Within ML-r²SCAN+U, Ca2Pd3O8 (C2/m) is found to have a B_0 of 130 GPa.